{"compound": "Mg2TiSnO6", "space_group": "R3, No. 146", "method": "ML-DFT-r2SCAN", "characteristic Debye temperature Θ [K]": 679}
{"compound": "Mg3V13Si6O36", "space_group": "P21/m, No. 11", "method": "ML-r²SCAN+U", "characteristic Debye temperature Θ [K]": 690}
{"compound": "ordered Hf0.5Zr4.5Ta6W", "space_group": "P-62m, No. 189", "method": "ML-DFT-r2SCAN", "characteristic Debye temperature Θ [K]": 248}
{"compound": "In2NbSc", "space_group": "Fm-3m, No. 225", "method": "ML-DFT-r2SCAN", "characteristic Debye temperature Θ [K]": 306}
{"compound": "O14H14Bi2I2N4", "space_group": "P-1, No. 2", "method": "ML-r²SCAN+rVV10", "characteristic Debye temperature Θ [K]": 248}
{"compound": "SrPbAl4O2(BO3)4", "space_group": "R-3, No. 148", "method": "ML-DFT-r2SCAN", "characteristic Debye temperature Θ [K]": 444}
{"compound": "Y4SiSe3", "space_group": "P2/c, No. 13", "method": "ML-DFT-r2SCAN", "characteristic Debye temperature Θ [K]": 346}
{"compound": "Hf18Zr6AsSe3S8", "space_group": "P3m1, No. 156", "method": "ML-DFT-r2SCAN", "characteristic Debye temperature Θ [K]": 319}
{"compound": "SrGa3P", "space_group": "P4/nmm, No. 129", "method": "ML-DFT-r2SCAN", "characteristic Debye temperature Θ [K]": 285}
{"compound": "ZrGaSb", "space_group": "F-43m, No. 216", "method": "ML-DFT-r2SCAN", "characteristic Debye temperature Θ [K]": 309}
{"compound": "CoGe3Au3", "space_group": "P21", "method": "ML-DFT-r2SCAN", "characteristic Debye temperature Θ [K]": 204}
{"compound": "PdPt2", "space_group": "C2/m, No. 12", "method": "ML-DFT-r2SCAN", "characteristic Debye temperature Θ [K]": 241}